Read every value below as a machine-learned estimate of what the stated method would give, not as a calculation or measurement. Some random noise has been added.

Within surrogate r2SCAN, the work of separation for La2SiO5(-101) (X1 oxyorthosilicate structure) covered first with Cr impurities at 4.1e14 cm⁻² and then with V(110) (remark: not checked against measurements) comes to 1.0 J/m2.
Within the surrogate HSE06 approximation, the neutral-pair binding energy (positive when the pair is more stable than its separate neutral parts) for the Ti_Sc substitutional defect adjacent to one Ga atom in place of a host Sc atom in bixbyite Sc2O3 takes the value 0.5 eV.
Question: For the first-neighbour pair formed by an extra C atom between lattice sites and S at a site normally held by O in rutile TiO2, what is the neutral-pair binding energy in surrogate HSE06? Answer: 0.22 eV.
What does surrogate r2SCAN give for the dopant segregation energy of an extra Sc atom between lattice sites at the plane of contact between Pb and Si(111) (remark: an idealized interface)? -2.0 eV.
The surrogate r2SCAN+rVV10 result for the interfacial work of separation (both surfaces relaxed, impurity retained by the one that binds it more strongly) of the Os(0001)-on-rhenium diboride-type ReB2(11-20) interface carrying 1.3e15 Cl atoms per square centimetre (remark: this method has passed no lab check, and failed one on pairs that react) is about 2.5 J/m2.
The surrogate HSE06 functional places the pairing energy (isolated neutral defects minus neutral pair, positive if bound) for interstitial O with the Ta_i defect as its nearest neighbour in InP (F-43m) at 2.1 eV.
Surrogate r2SCAN segregation energy (energy change on moving the dopant from inside the semiconductor to its most stable interface site) for an extra Mn atom between lattice sites located at the SiGe(001)/amorphous Ti0.8B0.2O1.63N0.18 boundary (remark: an idealized interface; a learned potential made the glass): about -0.03 eV.
Surrogate HSE06 predicts the binding energy (separated minus paired, all defects neutral) for Mn at a site normally held by Zn directly beside one Sb atom in place of a host Ga atom in crystalline InGaZnO4, with Ga and Zn ordered in rows to be about 0.7 eV.
Checked the surrogate r2SCAN relaxed work of adhesion for AgMg(110)/rhombohedral MoB2-type MoB2(10-14) with 6.4 atoms/nm² of O between film and substrate (remark: not checked against measurements) and got 1.98 J/m².
According to surrogate HSE06, the pair binding strength (energy by which the neutral pair lies below its separate neutral constituents) for the nearest-neighbour configuration of Zn occupying one Sr site and a single Fe interstitial in SrTiO3 equals 2.4 eV.
The binding energy (separated minus paired, all defects neutral) that surrogate HSE06 assigns to one Ta atom in an interstitial position directly beside Sb substituting for C in 3C-SiC is 0.41 eV.
The surrogate HSE06 functional places the attachment energy (one extra neutral interstitial joining a neutral cluster, positive if bound) for W at an interstitial site bound to the dopant-decorated vacancy Se2V in silicon at about 2.2 eV.
Turning to the B interstitial placed at the Nb3Ge (A15)-on-Si(111) interface (remark: an idealized interface), the surrogate r2SCAN segregation energy (minimum dopant energy over interface sites minus its energy within the semiconductor) amounts to -3.5 eV.
Surrogate HSE06 | rutile GeO2 with interstitial Cl sitting right next to an extra Ti atom between lattice sites | pairing energy (isolated neutral defects minus neutral pair, positive if bound) | 3.73 eV
The surrogate HSE06 value of the binding energy (neutral pair relative to its separate neutral parts, positive if bound) for Fe on the Ge sublattice directly beside one Al atom in place of a host Ge atom in SiGe, ordered as zinc blende (the real alloy is random) is 0.4 eV.
